A fitted model's guesses for materials that may not exist (not simulated directly):

With ML-r²SCAN, we obtain for monoclinic Rb₂BeSiS₄ (101) (C2/c) a surface formation energy of 0.23 J/m2. With ML-r²SCAN, we obtain for trigonal MgSnGeO₅ (0001) (P3m1) a surface formation energy of 0.76 J/m2. Calculations on L12 CeAl₃ (310) with ML-r²SCAN yield a surface formation energy of 1.20 J/m2. Calculations on trigonal LiBr (202̄1) (P3̄m1) with ML-r²SCAN+rVV10 yield a surface formation energy of 0.26 J/m2. Calculations on trigonal Mn₆SnAs₇Pd₂ (101̄1) (P3̄m1) with ML-r²SCAN yield a surface formation energy of 0.73 J/m2. Calculations on orthorhombic CoAlIn (013) (Pmmm) with ML-r²SCAN yield a surface formation energy of 1.28 J/m2. With ML-r²SCAN+U, we obtain for triclinic Ni₁₇Bi₆O₂₆ (1̄11) (P1) a surface formation energy of 0.89 J/m2. With ML-r²SCAN+rVV10, we obtain for orthorhombic CuNbO₃ (111) (Pnma) a surface formation energy of 1.00 J/m2. With ML-r²SCAN, we obtain for the (110) surface of Pd3In (Pm-3m) a surface formation energy of 1.47 J/m2. With ML-r²SCAN, we obtain for the (20-3) surface of Zr4Ba2O (C2/m) a surface formation energy of 0.68 J/m2. Calculations on tetragonal MoGaGe₂ (110) (P4₂/mnm) with ML-r²SCAN yield a surface formation energy of 1.24 J/m2. With ML-r²SCAN, we obtain for the (112) surface of Ag2TiSeO6 (Pnn2) a surface formation energy of 0.67 J/m2.